Surrogate-model predictions

crystal	method	remark	work of separation per unit area [J/m^2]
hexagonal WC (10-10) deposited on cubic CdS (110)	ML-predicted r²SCAN+rVV10	this method failed a lab check: work of separation	1.07
tetragonal Ti3Ge (110) deposited on face-centered cubic Pb (110)	ML-predicted r²SCAN+rVV10	-	1.8
cubic KMgF3 (110) deposited on cubic PtP2 (100)	ML-predicted r²SCAN+rVV10	-	0.55
tetragonal Pd4Se (110) deposited on tetragonal Nb5Te4 (110)	ML-predicted r²SCAN+rVV10	-	2.28